LaSc3P4O16 (space group P212121), (120) surface, from the bulk band edges by ML-HSE => VBM depth below vacuum 8.84 eV
C₅H₈ClNO₃ (space group P2₁2₁2₁), (001)-oriented surface, from the bulk band edges by ML-r²SCAN => VBM depth below vacuum 6.61 eV